Provenance: each value below was estimated by a machine-learned model emulating the named method, and none was calculated or measured. Some random noise has been added.

If ML-HSE06 is used for a vacant site bordered by two Mg and two Zn in substitutional positions in diamond-cubic Ge (Fd-3m), the resulting total binding energy (energy released on assembling the neutral cluster from isolated neutral defects) is about 3.92 eV.
In this work, the binding energy (positive if they attract) (between neutral defects) for the Au(Ge)–Pt(Si) complex in zinc-blende Si0.5Ge0.5 (ordered alloy structure) at the ML-HSE06 level is 0.5 eV.
According to ML-HSE06, the vacancy-dopant cluster binding energy (amount by which the neutral cluster lies below all its isolated neutral parts) for a single Mg3SiV defect in diamond-cubic Ge (Fd-3m) equals 3.4 eV.
The binding energy for neutral defects (> 0 is attractive) that ML-HSE06 assigns to a pair made of a boron interstitial and an oxygen interstitial in zinc-blende Si0.5Ge0.5 (F-43m, ordered alloy structure) is 1.5 eV.
Based on ML-HSE06, the capture energy (drop in energy on adding one neutral interstitial to the neutral cluster) for the B interstitial trapped by a complex of one vacancy and three As on adjoining lattice sites in diamond-cubic germanium is estimated at 3.6 eV.
Entry for the W_Si–C_i center in diamond cubic Si: ML-HSE06 binding energy (positive if they attract) (between neutral defects) = 2.8 eV.
ML-HSE06 binding energy Eb (positive = bound) for neutral pair from neutral constituents for a Zn_{Si}-Ta_{i} pair in diamond cubic Si: 2.5 eV.
Our ML-HSE06 estimate of the association energy for neutral pair from neutral constituents (positive means attraction) for the (Au_Ge + H_Ge) complex in zinc blende Si₀.₅Ge₀.₅ (ordered mixed crystal) is about 1.10 eV.
Based on ML-HSE06, the incremental binding energy (separate cluster and interstitial minus the combined complex, all neutral) for the AsV complex in diamond-cubic Ge (Fd-3m) with interstitial Mo attached is estimated at 3.06 eV.
